Machine-learning estimates, not calculations

monoclinic HfO2, nearest-neighbour pair of an extra Ni atom between lattice sites and a vacant Hf site; ML-HSE06 (remark: shallow levels aren't counted); position of the +1/0 level above the VBM: 1.51 eV
wurtzite GaN in P63mc, complex of a C atom occupying a N site and interstitial Fe; ML-HSE06 (remark: shallow levels aren't counted); ε(+1/0) referenced to the valence band edge: 1.86 eV
4H-SiC in P63mc, nearest-neighbour configuration of the F interstitial and N on the Si sublattice; ML-predicted HSE06 (remark: shallow levels aren't counted); location of ε(0/-1) above the valence band edge: 2.7 eV
Hf0.5Zr0.5O2 in hafnia's polar orthorhombic form, with Hf and Zr in alternate (001) planes, one Sb atom in place of a host Zr atom directly beside substitutional Ti on the Hf site; estimated HSE06 (remark: shallow levels aren't counted); -2/-3 level relative to the VBM: 5.19 eV